Estimated by a model fitted to DFT

Task: estimate the ML-estimated HSE06 result for a vacancy of O next to interstitial Cr in polar orthorhombic HfO2 (remark: shallow levels aren't counted).
Answer: energy of the -1/-2 transition above the valence band top 5.12 eV

Task: estimate the ML-estimated HSE06 result for Mn in place of one Al atom next to an Y atom occupying an Al site in wurtzite AlN (remark: shallow levels aren't counted).
Answer: E(0/-1) − E_VBM 2.44 eV